Bi2 S3 in Pnma, vanadium at the bismuth position | ML-DFT-HSE06 (remark: further charges may be stable) | charge-state transition level (0/1−) under the CBM 0.7 eV
Be1 N2 Si1 in Pna21, nitrogen-site vacancy | ML-DD-RSH-CAM (remark: further charges may be stable) | charge-state transition level (0/1−) under the CBM 1.8 eV